In place of calculations or measurements, all entries below give a machine-learned model's estimate of what the named method would yield. Some random noise has been added.

The short answer is that the ML-predicted HSE06 hybrid DFT Eb for neutral pair from neutral constituents (isolated defects minus complex) for a phosphorus–tellurium defect pair (P_{W}–Te_{S}) in 2H-WS₂ is 0.5 eV.
In ML-predicted HSE06 hybrid DFT, the association energy (neutral pair from neutral constituents, positive means attraction) associated with gallium on the silicon site paired with tellurium on the carbon site (Ga_{Si}–Te_{C}) in 4H-silicon carbide is 3.4 eV.
In the case of a Co atom occupying a Zr lattice site adjacent to Fe in an interstitial position in monoclinic ZrO₂, the association energy (neutral defects, positive if bound) from ML-predicted HSE06 hybrid DFT is 4.52 eV.
For the binding energy (positive if they attract) (between neutral defects) of the Al(i)–Mn(i) complex in zincblende GaSb (F-43m), ML-predicted HSE06 hybrid DFT yields 2.04 eV.
Q: What is the ML-predicted HSE06 hybrid DFT binding energy (positive if they attract) (between neutral defects) for F on O's site next to interstitial S in Cu2O (Pn-3m)? A: 3.43 eV.
Property: binding energy of the complex for neutral defects (energy cost of separating the pair); system: the Zn-H pair (Zn(Si)–H(C)) in 4H-carborundum; ML-predicted HSE06 hybrid DFT value: 3.09 eV.
The ML-predicted HSE06 hybrid DFT prediction for the E_b for neutral defects (energy cost of separating the pair) of the Cu_Hf-Si_O complex in ferroelectric orthorhombic HfO2 is 6.1 eV.
ML-predicted HSE06 hybrid DFT binding energy (positive if they attract) (between neutral defects) for a nearest-neighbor C_Hf–Nb_i pair in ferroelectric orthorhombic hafnium oxide: about 4.59 eV.
The ML-predicted HSE06 hybrid DFT value of the binding energy (positive if they attract) (between neutral defects) for a pair made of tin replacing scandium and antimony replacing oxygen in C-type Sc2O3 is 2.8 eV.
The ML-predicted HSE06 hybrid DFT data give the E_b (positive = bound) for neutral pair from neutral constituents for the (As_Zr + Ru_i) complex in zircon-type ZrSiO4 as 3.2 eV.
Applied to a chlorine–molybdenum defect pair (Cl<sub>i</sub>–Mo<sub>i</sub>) in zinc-blende CdTe, ML-predicted HSE06 hybrid DFT gives the binding energy for neutral pair from neutral constituents (positive if bound) as 1.4 eV.
